## Fe3Ge (Pm-3m), Fe migration by the vacancy mechanism, path: the easiest
ML-r²SCAN on a learned potential's paths results
migration energy ΔEm: 1.04 eV

## Ta2C3 (P4_2/mnm), C_{i} migration, path: the easiest
ML-r²SCAN+rVV10 on a learned potential's paths results
migration energy ΔEm: 0.85 eV

## C4H10N2O (P21/c), N migration by the vacancy mechanism, charge: 2, path: the easiest
ML-r²SCAN on a learned potential's paths results
migration energy ΔEm: 1.24 eV

## Fe5Si (Cmmm), Fe vacancy (Va_{Fe}) diffusion, path: the easiest
ML-r²SCAN on a learned potential's paths results
migration energy ΔEm: 0.55 eV

## Mg2Ge (Fm-3m), Mg migration by the vacancy mechanism, charge: 2, path: the easiest
ML-r²SCAN on a learned potential's paths results
migration energy ΔEm: 0.51 eV

## W3CuAu (Pm-3m), Cu_{i} migration, path: the easiest
ML-r²SCAN on a learned potential's paths results
migration energy ΔEm: 0.49 eV

## SrLa2P2N6 (P-1), La vacancy (Va_{La}) diffusion, ion charge: 2, path: the easiest
ML-r²SCAN on a learned potential's paths results
migration energy ΔEm: 2.38 eV

## BaPdO3 (R3m), Ba vacancy (Va_{Ba}) diffusion, ion charge: 2, path: the easiest
ML-r²SCAN on a learned potential's paths results
migration energy ΔEm: 2.81 eV

## Ga18CuSe3S (P21/c), Se migration by the interstitial mechanism, path: the easiest
ML-r²SCAN on a learned potential's paths results
migration energy ΔEm: 0.70 eV

## Zr2N (P4_2/mnm), N vacancy (Va_{N}) diffusion, path: the easiest
ML-r²SCAN on a learned potential's paths results
migration energy ΔEm: 2.74 eV

## Li3PuTi2S6 (C2/m), S vacancy (Va_{S}) diffusion, path: the easiest
ML-r²SCAN on a learned potential's paths results
migration energy ΔEm: 1.15 eV

## GaIO2 (R-3m), Ga vacancy (Va_{Ga}) diffusion, ion charge: 1, path: the easiest
ML-HSE06 on a learned potential's paths results
migration energy ΔEm: 1.55 eV